Compound & Space group & Functional & Result \\
\hline
hexagonal Si$_3$Ni$_{18}$SnW$_2$ & P6$_3$/mmc & ML-r²SCAN & bulk-to-shear modulus ratio 2.38 \\
Hf4VFe5 & P4/mmm & ML-r²SCAN & Re ε$_r$ at 633 nm wavelength 4.8 \\